Approximate values: calculated results with some random noise added.

Evaluating the transfer energy from bulk Ge to bulk Si0.5Ge0.5 for Cu in an interfacial interstitial site of the Si0.5Ge0.5/Ge(001) heterostructure (1.55·10¹⁴ at./cm²) (remark: another sort of site lies lower; the alloy is an ordered stand-in) with approximate DFT (r2SCAN) gives about -0.31 eV.
The approximate hybrid DFT (HSE06) value of the transfer energy from bulk Si to bulk Si0.75Ge0.25 for O in an interfacial interstitial site of the Si0.75Ge0.25/Si(110) heterostructure (1.19·10¹⁴ at./cm²) (remark: the alloy is an ordered stand-in) is -0.12 eV.
With the approximate hybrid DFT (HSE06) functional, the transfer energy from bulk Ge to bulk GaAs for F in an interfacial interstitial site of the GaAs/Ge(001) heterostructure (1.55·10¹⁴ at./cm²) works out to -0.29 eV.
Property: partitioning energy (bulk Ge minus bulk Si0.25Ge0.75); system: the Ge/Si0.25Ge0.75(001) heterojunction with O incorporated interstitially at the interface (1.59·10¹⁴ at./cm²) (remark: the alloy is an ordered stand-in); approximate hybrid DFT (HSE06) value: 1.81 eV.
For Cu as an interstitial at the interface of Si0.75Ge0.25 on Si(001) (1.69×10¹⁴ per cm²) (remark: the alloy is an ordered stand-in), approximate DFT (r2SCAN) gives the transfer energy from bulk Si to bulk Si0.75Ge0.25 as 0.03 eV.
Question: For Bi replacing As at the interface between Al0.5Ga0.5As and the GaAs(001) substrate (1.56·10¹⁴ at./cm²), what is the impurity transfer energy from bulk GaAs to bulk Al0.5Ga0.5As in approximate hybrid DFT (HSE06)? Answer: 0.17 eV.
For reference, the approximate hybrid DFT (HSE06) transfer energy from bulk Si to bulk Si0.75Ge0.25 for Se in place of Ge or Si at the interface of Si0.75Ge0.25 on Si(001) (1.69×10¹⁴ per cm²) (remark: the alloy is an ordered stand-in) is about -0.06 eV.
[approximate DFT (r2SCAN)] The impurity transfer energy from bulk InP to bulk In0.5Al0.5As for Si in place of Al or In at the interface of In0.5Al0.5As on InP(001) (1.43×10¹⁴ per cm²) is 0.2 eV.
The approximate hybrid DFT (HSE06) number for the partitioning energy (bulk Si minus bulk Si0.75Ge0.25) of the Si-on-Si0.75Ge0.25(001) heterojunction with Al incorporated on an interfacial Ge or Si lattice site (1.66·10¹⁴ at./cm²) (remark: the alloy is an ordered stand-in) is about 0.22 eV.
Using approximate hybrid DFT (HSE06), we find that the impurity transfer energy from bulk GaAs to bulk Al0.25Ga0.75As for Te replacing As at the interface between Al0.25Ga0.75As and the GaAs(001) substrate (1.56·10¹⁴ at./cm²) is about 0.0 eV.
The approximate hybrid DFT (HSE06) result for the impurity energy in bulk germanium relative to bulk silicon of B in place of Ge or Si at the interface of Ge on Si(111) (1.95×10¹⁴ per cm²) is -0.60 eV.
